Surrogate-model predictions for real and hypothetical materials

| Crystal | Functional | Remark | Electron barrier from the first layer into the second [eV] |
|---|---|---|---|
| PbSnO3/LaAl0.5Y0.5O3 heterojunction on a (001) BaHf0.75Ge0.25O3 substrate | an ML model of a dielectric-dependent hybrid + SOC | this method failed a lab check | 3.0 |
| AgNbO3/BaSnO3 on KTaO3(001) | an ML model of a dielectric-dependent hybrid + SOC | this method failed a lab check | 0.2 |